Machine-learning estimates, not calculations

| compound | symmetry | case | theory | result |
|---|---|---|---|---|
| diamond cubic silicon | - | cobalt-lithium pair (Coᵢ–Liᵢ) | ML-estimated HSE06 | E_bind (energy released on pairing) for (Coᵢ-Liᵢ)⁰ from Coᵢ⁰ + Liᵢ⁺ + e⁻ 0.27 eV |
| monoclinic hafnia | - | nitrogen-sodium pair (N_O–Na_Hf) | estimated HSE06 | E_bind (energy released on pairing) for neutral pair from neutral constituents 3.97 eV |
| alpha-quartz SiO2 | P3221 | Be on Si's site next to interstitial Li | ML-predicted HSE06 | E_bind (energy released on pairing) for (Be_Si-Liᵢ)⁰ from Be_Si⁻ + Liᵢ⁺ 1.85 eV |